Rough figures, taken from calculations and perturbed at random.

For the C-doped a-Ti0.50(Si,Ge)0.50/Si0.5Ge0.5 contact (wide-cell sample 9, dopant on Ge site 5 in plane 2, with 3 Ge and 1 Si neighbors), we find the approximate r2SCAN (VASP, relaxed) change in electron Schottky barrier height to be about 0.0 eV.
For Li on Mg's site next to a vacancy of O in MgO (Fm-3m), approximate DFT-r2SCAN gives the minimum computed energy of the pair at 3.64 Å relative to the pair at its shortest separation (total charge +1) as about 0.64 eV.
As for the AlGaAs2–Si0.7Ta0.3O2.15 interface (remark: a learned potential made the glass; this method failed its lab check), the conduction band discontinuity (Si0.7Ta0.3O2.15 minus AlGaAs2) with approximate r2SCAN with hybrid band edges comes out at 1.22 eV.
Our approximate DFT-HSE06 estimate of the metastable ε(−/2−) − E_v for a Sn substitutional on Hf next to a Ti substitutional on Hf (SnHf–TiHf) in monoclinic hafnium oxide (P21/c) is 4.78 eV.
At the approximate r2SCAN (VASP, relaxed) level, the change in electron Schottky barrier height for the antimony dopant replacing silicon at site 1 of atomic plane 3 (coordinated by 4 Si) at the interface between silicon and amorphous Ni0.50Si0.50, sample 3 is -0.7 eV.
If approximate r2SCAN+rVV10 with HSE06 band edges is used for a zircon-type HfSiO4(100)/hexagonal CdS(10-10) junction, the resulting CBO (HfSiO4 relative to CdS) is 2.04 eV.
Property: barrier height Φ_Bp; system: the Cu3Au(111)/PtS2 monolayer contact (remark: this method failed a lab check: a barrier's change between two contacts, against spectra); approximate r2SCAN+rVV10 with HSE06 band edges value: about 1.9 eV.
In the approximate DFT-HSE06 description of the H interstitial next to the H interstitial (H_i–H_i) in 2H-aluminum nitride, the ε(0/2−) − E_v is about 4.3 eV.
The most negative segregation energy for P in the Ni matrix (T = 450 K), according to approximate DFT-r2SCAN, is about -1.0 eV.
The approximate r2SCAN (Ansatz, unrelaxed, k points: 3) functional places the change in electron Schottky barrier height for Al substituting for Si in plane 4 (site 3, 4 Si neighbors) at the a-Ti0.50Si0.50/Si interface, wide sample 3 at 0.14 eV.
For reference, the approximate DFT-HSE06 pair binding energy (Ga_Si′ + Ga_Si′ + 2 h⁺ → (Ga_Si–Ga_Si)^×, positive = bound) for a substitutional Ga impurity next to a substitutional Ga impurity (GaSi–GaSi) in c-silicon is about 0.99 eV.
Going by approximate r2SCAN (Ansatz, on a learned potential's structure, coarse mesh), the ΔE_seg per defect for a Σ27(115) grain boundary in Rh with Cl in hole 1 and O in hole 3 and Si for its tight atom should be about -1.3 eV.
Approximate DFT-HSE06 | a N substitutional on C next to the F interstitial (N_C–F_i) in 4H-silicon carbide | pair binding energy (neutral defects, positive = bound) | 3.70 eV
The migration energy barrier E_m parallel to the (0 0 1) plane obtained with approximate DFT-HSE06 for Pt migration by the interstitial mechanism in YOF (R-3m, rhombohedral, charge 0) is 1.7 eV.
Approximate DFT-r2SCAN puts the minimum computed energy of the pair at 3.56 Å relative to the pair at its shortest separation (total charge +2) for Cl on O's site next to Ge on Al's site in alpha-Al2O3 (R-3c) at -0.39 eV.
Modelling an Y substitutional on La next to an Y substitutional on La (YLa–YLa) in A-lanthanum oxide with approximate DFT-HSE06, one finds that the pair binding energy (neutral defects, positive = bound) is about 0.18 eV.
Within the approximate DFT-HSE06 approximation, the highest saddle-point energy for solute jumps for the Ga–vacancy pair moving on the Sn sublattice in rutile tin dioxide (P42/mnm, 5- charge state) (remark: r2SCAN's barrier changed by -0.32 eV from the smaller supercell to the larger, so it may not be converged in the cell's size; The guest and the vacancy have formal charges of one sign, so they may repel, and be kept together only by the definition) takes the value about 1.84 eV.
Approximate DFT-r2SCAN puts the Gibbs free energy of grain boundary segregation for Ge in the W matrix (T = 400 K) at -1.61 eV.
